ML estimates for possibly hypothetical materials:

We ran ML-r2SCAN+rVV10 with HSE06 band edges on the CuPd (110)–BN (0001) (layered boron nitride type) interface and found that its Schottky barrier Φ_n is 3.32 eV.
When the Mg (0001)–Al2O3 (100) (β-gallia type) interface is calculated with ML-r2SCAN+rVV10 with HSE06 band edges, the Schottky barrier Φ_n is 2.04 eV.
When the Pt3Sn (111)–M′-fergusonite-structured YTaO4 (−111) interface is calculated with ML-r2SCAN+rVV10 with HSE06 band edges, the Schottky barrier Φ_n is 2.32 eV.
When the TiN (001)–Hf-ended orthorhombic perovskite-structured SrHfO3 (010) interface is calculated with ML-r2SCAN+rVV10 with HSE06 band edges, the Schottky barrier Φ_n is 1.50 eV.